Surrogate-model predictions

| crystal | symmetry | case | method | result |
|---|---|---|---|---|
| 2H-MoS<sub>2</sub> | - | As–Hf defect pair (As<sub>S</sub>–Hf<sub>Mo</sub>) | estimated HSE | association energy (> 0 is attractive) for (As<sub>S</sub>–Hf<sub>Mo</sub>)′ formed from As<sub>S</sub><sup>×</sup> + Hf<sub>Mo</sub>′ 0.33 eV |
| bixbyite In<sub>2</sub>O<sub>3</sub> | #206 | W–Cu defect pair (W<sub>In</sub>–Cu<sub>i</sub>) | estimated HSE | association energy (> 0 is attractive) for (W<sub>In</sub>–Cu<sub>i</sub>)<sup>•••</sup> formed from W<sub>In</sub><sup>•••</sup> + Cu<sub>i</sub><sup>•</sup> + e⁻ -0.4 eV |
| θ-Al<sub>2</sub>O<sub>3</sub> | - | Mg–Cu defect pair (Mg<sub>Al</sub>–Cu<sub>i</sub>) | ML-predicted HSE | association energy (> 0 is attractive) for (Mg<sub>Al</sub>–Cu<sub>i</sub>)<sup>•</sup> formed from Mg<sub>Al</sub>′ + Cu<sub>i</sub><sup>••</sup> 1.4 eV |
| cubic Sc<sub>2</sub>O<sub>3</sub> | - | Sc–Ni defect pair (Sc<sub>O</sub>–Ni<sub>i</sub>) | surrogate HSE | association energy (> 0 is attractive) for (Sc<sub>O</sub>–Ni<sub>i</sub>)<sup>•••••••</sup> formed from Sc<sub>O</sub><sup>•••••</sup> + Ni<sub>i</sub><sup>••</sup> -1.7 eV |
| wurtzite GaN | P63mc | O on N's site next to interstitial Li | ML-predicted HSE | association energy (> 0 is attractive) for neutral pair from neutral constituents -0.33 eV |
| B4 ZnO | - | Sn–F defect pair (Sn<sub>Zn</sub>–F<sub>i</sub>) | ML-HSE | association energy (> 0 is attractive) for E<sub>F</sub> at the VBM 0.31 eV |
| cubic Y2O3 | Ia-3 | Ta on Y's site next to a vacancy of Y | ML-HSE | association energy (> 0 is attractive) for (Ta<sub>Y</sub>–V<sub>Y</sub>)<sup>••</sup> formed from Ta<sub>Y</sub><sup>••</sup> + V<sub>Y</sub><sup>×</sup> 0.68 eV |
| 2H-AlN | - | Ca–Cl defect pair (Ca<sub>Al</sub>–Cl<sub>N</sub>) | ML-predicted HSE | association energy (> 0 is attractive) for (Ca<sub>Al</sub>–Cl<sub>N</sub>)<sup>•</sup> formed from Ca<sub>Al</sub>′ + Cl<sub>N</sub><sup>••</sup> 1.46 eV |
| sinoite (Si<sub>2</sub>N<sub>2</sub>O) | - | Be–P defect pair (Be<sub>Si</sub>–P<sub>Si</sub>) | estimated HSE | association energy (> 0 is attractive) for (Be<sub>Si</sub>–P<sub>Si</sub>)<sup>•</sup> formed from Be<sub>Si</sub><sup>×</sup> + P<sub>Si</sub><sup>•</sup> 0.55 eV |
| diamond cubic Si | #227 | K–Na defect pair (K<sub>i</sub>–Na<sub>i</sub>) | surrogate HSE | association energy (> 0 is attractive) for (K<sub>i</sub>–Na<sub>i</sub>)<sup>•</sup> formed from K<sub>i</sub><sup>•</sup> + Na<sub>i</sub><sup>•</sup> + e⁻ -0.25 eV |
| monoclinic HfO<sub>2</sub> | - | Ag–Ta defect pair (Ag<sub>Hf</sub>–Ta<sub>Hf</sub>) | ML-estimated HSE | association energy (> 0 is attractive) for E<sub>F</sub> at the CBM -0.28 eV |
| sphalerite ZnTe | - | Ta–Ti defect pair (Ta<sub>Zn</sub>–Ti<sub>Zn</sub>) | ML-estimated HSE | association energy (> 0 is attractive) for neutral pair from neutral constituents 0.21 eV |
| α-quartz SiO<sub>2</sub> | #154 | Al–Li defect pair (Al<sub>Si</sub>–Li<sub>i</sub>) | ML-HSE | association energy (> 0 is attractive) for neutral pair from neutral constituents 7.39 eV |
| CuAu-I ordered InGaAs2 | P-4m2 | Be on Ga's site next to W on In's site, an ordered alloy | ML-HSE | association energy (> 0 is attractive) for (Be<sub>Ga</sub>–W<sub>In</sub>)<sup>••</sup> formed from Be<sub>Ga</sub>′ + W<sub>In</sub><sup>•••</sup> 0.62 eV |
| cubic BAs | #216 | Sc–Ta defect pair (Sc<sub>B</sub>–Ta<sub>B</sub>) | ML-predicted HSE | association energy (> 0 is attractive) for (Sc<sub>B</sub>–Ta<sub>B</sub>)<sup>•</sup> formed from Sc<sub>B</sub><sup>×</sup> + Ta<sub>B</sub><sup>•</sup> 0.19 eV |
| InGaZnO<sub>4</sub> | #10 | Zr–Zr defect pair (Zr<sub>Ga</sub>–Zr<sub>In</sub>), ordered alloy structure | estimated HSE | association energy (> 0 is attractive) for (Zr<sub>Ga</sub>–Zr<sub>In</sub>)<sup>••</sup> formed from Zr<sub>Ga</sub><sup>•</sup> + Zr<sub>In</sub><sup>•</sup> -0.07 eV |
| diamond-cubic Ge | - | Pt–Zn defect pair (Pt<sub>Ge</sub>–Zn<sub>Ge</sub>) | ML-predicted HSE | association energy (> 0 is attractive) for (Pt<sub>Ge</sub>–Zn<sub>Ge</sub>)′′ formed from Pt<sub>Ge</sub><sup>×</sup> + Zn<sub>Ge</sub>′′ 0.42 eV |
| HfZrO<sub>4</sub> | #7 | Na–Mn defect pair (Na<sub>Zr</sub>–Mn<sub>i</sub>), ordered alloy structure | surrogate HSE | association energy (> 0 is attractive) for (Na<sub>Zr</sub>–Mn<sub>i</sub>)′′ formed from Na<sub>Zr</sub>′′′ + Mn<sub>i</sub><sup>•</sup> 1.19 eV |
| rhombohedral LaAlO3 | R-3c | Ba on La's site next to Ga on Al's site | ML-predicted HSE | association energy (> 0 is attractive) for (Ba<sub>La</sub>–Ga<sub>Al</sub>)′ formed from Ba<sub>La</sub>′ + Ga<sub>Al</sub><sup>×</sup> -0.02 eV |
| 4H-SiC | #186 | As–Fe defect pair (As<sub>Si</sub>–Fe<sub>i</sub>) | ML-predicted HSE | association energy (> 0 is attractive) for (As<sub>Si</sub>–Fe<sub>i</sub>)<sup>••</sup> formed from As<sub>Si</sub><sup>•</sup> + Fe<sub>i</sub><sup>•</sup> -0.56 eV |
| 2H-WS<sub>2</sub> | - | Sb–Ta defect pair (Sb<sub>W</sub>–Ta<sub>W</sub>) | ML-estimated HSE | association energy (> 0 is attractive) for neutral pair from neutral constituents -0.22 eV |
| rutile GeO2 | P42/mnm | Cl on O's site next to interstitial Li | ML-HSE | association energy (> 0 is attractive) for (Cl<sub>O</sub>–Li<sub>i</sub>)<sup>••</sup> formed from Cl<sub>O</sub><sup>•</sup> + Li<sub>i</sub><sup>•</sup> -0.23 eV |
| β-Ga<sub>2</sub>O<sub>3</sub> | #12 | Sn–W defect pair (Sn<sub>Ga</sub>–W<sub>Ga</sub>) | ML-HSE | association energy (> 0 is attractive) for Fermi level at the host's own trapped hole's level -1.04 eV |
| h-BN | #194 | Be–Sr defect pair (Be<sub>B</sub>–Sr<sub>B</sub>) | estimated HSE | association energy (> 0 is attractive) for E<sub>F</sub> at midgap 0.13 eV |